These calculated values have been blurred a little, so none is exact.

Applied to a (21-30) grain boundary in ruthenium doped interstitially with oxygen at position 1, approximate r2SCAN (Ansatz, on a learned potential's structure, mesh ang: 48) gives the segregation energy per defect as about -2.12 eV.
The short answer is that the approximate HSE energy relative to the main interface site (as an interstitial, in the interior of Si0.75Ge0.25) for Na in an interfacial interstitial site of the Si-on-Si0.75Ge0.25(001) heterostructure (1.66×10¹⁴ cm⁻²) (remark: the alloy is an ordered stand-in) is -0.1 eV.
Approximate HSE predicts the segregation energy (from the interior of Ge) for Ge on (001)-oriented Si0.25Ge0.75 with Te occupying Ge or Si lattice sites at the interface (1.59×10¹⁴ cm⁻²) (remark: the alloy is an ordered stand-in) to be -0.1 eV.
Within the approximate r²SCAN approximation, the energy relative to the main interface site (in place of Si, in the first atomic layer of Si) for Ga substituting for Ge or Si at the Si0.5Ge0.5/Si(001) heterointerface (1.69×10¹⁴ cm⁻²) (remark: the alloy is an ordered stand-in) takes the value 0.15 eV.
Applied to Hf-terminated HfB2(0001) covered by Mo(110), approximate r2SCAN+rVV10 gives the work of separation as about 4.20 J/m².
When Zn in place of Ge or Si at the interface of Si0.5Ge0.5 on Si(001) (1.69×10¹⁴ per cm²) (remark: the alloy is an ordered stand-in) is treated with approximate r²SCAN, the partition energy (inside Si0.5Ge0.5 less inside Si) is -0.52 eV.
For the Sb-doped a-Ti0.50(Si,Ge)0.50/Si0.5Ge0.5 contact stack (wide sample 10, dopant occupying Ge site 5 in the film, next to 3 Ti, 1 Ge and 1 Si), the segregation energy from the bulk expected from approximate r2SCAN (VASP, relaxed) is -1.51 eV.
Evaluating the segregation energy (from the interior of Al0.25Ga0.75N) for Sc in place of Al or Ga at the interface of Al0.25Ga0.75N on GaN(0001) (0.95×10¹⁴ per cm²) with approximate r²SCAN gives 0.0 eV.
Approximate HSE06 + spin-orbit coupling | As substituting for Ge in the film of an amorphous Ti0.33(Si,Ge)0.67 contact on Si0.5Ge0.5 (site 1, 1 Ti and 4 Ge neighbors, sample 2) | segregation energy from the bulk | about -0.73 eV
In the case of C migration by the interstitial mechanism in ZnO (P63mc, wurtzite, charge +4), the migration barrier (within the (0 0 1) plane) from approximate r²SCAN is about 1.75 eV.
Our approximate PBE0 estimate of the transition level above valence band (+4/+2) for a vacancy of O next to a vacancy of O in α-quartz SiO2 (P3221) (remark: v_O–v_O(+4) may not be converged; v_O–v_O(+2) may not be converged) is about 2.5 eV.
Estimated electron barrier for Ta0.7Ga0.3O2.2 in contact with 4H-SiC (remark: a learned potential made the glass; this method failed a lab check: barrier for electrons) (approximate r2SCAN with hybrid band edges): 0.4 eV.
In the case of P63/mmc Lu(0001) on P4/nmm BaHfN2(001) (remark: this method failed a lab check: work of separation), the work of separation from approximate r2SCAN+rVV10 is about 1.59 J/m².
Applied to a nearest-neighbor Vac_Te–As_Te pair in cubic cadmium telluride (remark: the host may rearrange around As_Te–v_Te(-1)), approximate HSE gives the binding energy (positive if they attract) (As_Te(-1) + v_Te(0) → As_Te–v_Te(-1)) as about 0.19 eV.
Here the transition level above valence band (0/-2) for a nearest-neighbor Si_Hf–Si_Hf pair in HZO (HfZrO4) (Pc, no. 7, alloy with ordered site occupancy) (remark: some electrons of Si_Hf–Si_Hf(-2) may be the host's own) is given by approximate PBE0 as about 4.97 eV.
The approximate r²SCAN transition level above valence band (0/-1) for a nearest-neighbor P_Se–Nb_W pair in 2H-tungsten diselenide is -0.2 eV.
